Surrogate-model predictions

Task: estimate the ML-estimated r2SCAN+rVV10 result for Ti(0001) deposited on TiSi₂(021) (Cmcm).
Answer: W_sep 4.2 J/m²

Task: estimate the ML-estimated r2SCAN+rVV10 result for R-3m RbSmS2(0001) on P-3m1 Ac2O3(0001).
Answer: W_sep 0.1 J/m²

Task: estimate the ML-estimated r2SCAN+rVV10 result for Nb₄N₅(100) deposited on Hf₃AlN(010).
Answer: W_sep 4.3 J/m²

Task: estimate the ML-estimated r2SCAN+rVV10 result for Cu(111) deposited on AlNbO₄(110) (remark: this method failed a lab check: work of separation).
Answer: W_sep 0.9 J/m²

Q: What does ML-estimated r2SCAN+rVV10 give for P21/c Pt5Se4(001) on R-3c LaAlO3(11-20) (remark: this method failed a lab check: work of separation)?
A: The W_sep is 0.8 J/m².

Task: estimate the ML-estimated r2SCAN+rVV10 result for Pt₃Si(11-1) deposited on SnO₂(101) (remark: this method failed a lab check: work of separation).
Answer: W_sep 2.7 J/m²

Task: estimate the ML-estimated r2SCAN+rVV10 result for Ag(001) on SrMoO₄(001) (remark: this method failed a lab check: a work of adhesion's change between two substrates).
Answer: W_sep 0.6 J/m²

Q: What does ML-estimated r2SCAN+rVV10 give for TiO(201) deposited on cubic GeTe(100) (remark: this method failed a lab check: work of separation)?
A: The W_sep is 1.9 J/m².

Q: What does ML-estimated r2SCAN+rVV10 give for ThO₂(110) deposited on Pb₂ZrTiO₆(100) [perovskite (110)]?
A: The W_sep is 1.6 J/m².

Task: estimate the ML-estimated r2SCAN+rVV10 result for AuSn(10-10) deposited on Ac₂O₃(0001) (remark: this method failed a lab check: work of separation).
Answer: W_sep 0.8 J/m²

Task: estimate the ML-estimated r2SCAN+rVV10 result for LaOF(001) deposited on WS₂(0001).
Answer: W_sep 0.4 J/m²

Task: estimate the ML-estimated r2SCAN+rVV10 result for Pt(111) on Mo2N(001) (anti-anatase structure) (remark: this method has passed no lab check, and failed one on pairs that react).
Answer: W_sep 4 J/m²

Q: What does ML-estimated r2SCAN+rVV10 give for Ac(111) deposited on NbAu₂(10-10)?
A: The W_sep is 2.9 J/m².

Q: What does ML-estimated r2SCAN+rVV10 give for P63/mmc Mg(10-10) on Pm-3m SrTl(110)?
A: The W_sep is 1.2 J/m².

Task: estimate the ML-estimated r2SCAN+rVV10 result for Pm-3m YbHg(110) on Pm-3m YB6(110).
Answer: W_sep 2.6 J/m²

Task: estimate the ML-estimated r2SCAN+rVV10 result for MgB₂(10-11) deposited on RbLaSe₂(10-14) (remark: this method failed a lab check: work of separation).
Answer: W_sep 0.9 J/m²

Q: What does ML-estimated r2SCAN+rVV10 give for YGe₃(010) deposited on LaCuOSe(101) (remark: this method failed a lab check: work of separation)?
A: The W_sep is 1.6 J/m².

Task: estimate the ML-estimated r2SCAN+rVV10 result for Pnma Pt2Ge3(100) on Pm-3m TlCl(110) (remark: this method failed a lab check: work of separation).
Answer: W_sep 0.9 J/m²

Task: estimate the ML-estimated r2SCAN+rVV10 result for Cr(110) on O-ended PdCoO2(0001) (delafossite structure) (remark: this method has passed no lab check, and failed one on pairs that react).
Answer: W_sep 4.8 J/m²

Q: What does ML-estimated r2SCAN+rVV10 give for Cr(110) deposited on Pd₇Se₂(10-1)?
A: The W_sep is 3.8 J/m².

Q: What does ML-estimated r2SCAN+rVV10 give for NbIr(101) deposited on BaSnO₃(100) (remark: this method failed a lab check: work of separation)?
A: The W_sep is 3 J/m².

Q: What does ML-estimated r2SCAN+rVV10 give for YNi₂(100) deposited on YSe(100)?
A: The W_sep is 1.7 J/m².

Q: What does ML-estimated r2SCAN+rVV10 give for TiN(100) deposited on ZnRh₂O₄(100) (remark: this method failed a lab check: work of separation)?
A: The W_sep is 3.2 J/m².

Q: What does ML-estimated r2SCAN+rVV10 give for Pd₅B₂(100) deposited on Na₂Te(110) (remark: this method failed a lab check: work of separation)?
A: The W_sep is 1.3 J/m².

Q: What does ML-estimated r2SCAN+rVV10 give for Nb₂B₃(010) deposited on Hf₂Si(001)?
A: The W_sep is 4.7 J/m².

Task: estimate the ML-estimated r2SCAN+rVV10 result for TiAl(101) on GaN(10−10) (remark: this method failed its lab check).
Answer: W_sep 2.9 J/m²

Task: estimate the ML-estimated r2SCAN+rVV10 result for P6/mmm ThIr5(0001) on Pm-3m PrMg(100).
Answer: W_sep 4.7 J/m²

Task: estimate the ML-estimated r2SCAN+rVV10 result for Fe₄N(111) deposited on Cu₃Au(111).
Answer: W_sep 3.6 J/m²

Q: What does ML-estimated r2SCAN+rVV10 give for Re(10-10) deposited on BaSiO₃(001) (remark: this method failed a lab check: work of separation)?
A: The W_sep is 1.5 J/m².

Task: estimate the ML-estimated r2SCAN+rVV10 result for Cu₃TaSe₄(110) deposited on ScN(100).
Answer: W_sep 0.7 J/m²

Q: What does ML-estimated r2SCAN+rVV10 give for Fdd2 Y3Ge5(001) on Fd-3m Si(100) (remark: this method failed a lab check: work of separation)?
A: The W_sep is 1.8 J/m².

Task: estimate the ML-estimated r2SCAN+rVV10 result for TaTe₂(20-1) deposited on TaC(100).
Answer: W_sep 1 J/m²